Properties predicted by machine learning for known or invented materials.

1. Sr6SbAs2P [P21/c]: ML-r²SCAN+rVV10 electron effective mass m* 0.229 m_e
2. SrLa2PtO6 [P21/c]: ML-r2SCAN electron effective mass m* 2.43 m_e
3. monoclinic N2SSr2 [#15]: ML-r2SCAN electron effective mass m* 1.06 m_e
4. monoclinic O10Te4Zn [#8]: ML-r2SCAN electron effective mass m* 1.23 m_e
5. tetragonal AuPS3 [#136]: ML-r2SCAN electron effective mass m* 0.81 m_e
6. CaCr2F12 [P-1]: ML-r²SCAN+U electron effective mass m* 14.9 m_e
7. rhombohedral C33F30N5S6Y [#160]: ML-r²SCAN+rVV10 electron effective mass m* 5.1 m_e
8. Sc4FeBi2ClO10 [P1]: ML-r2SCAN electron effective mass m* 23.4 m_e